Predictions of a model fitted to DFT

ML-HSE06 with spin–orbit coupling predicts that CdxMg1−xS (x = 0.625)/AlxGa1−xAs (x = 0.9375) on Si0.75Ge0.25(110) (remark: this method failed a lab check) has a conduction band offset of Al0.9375Ga0.0625As with respect to Cd0.625Mg0.375S of 0.41 eV.

ML-DFT-r2SCAN predicts that HoBiAs [I4/mmm] (remark: without LO-TO splitting) has a highest-frequency Γ mode without LO–TO splitting of 171 cm-1.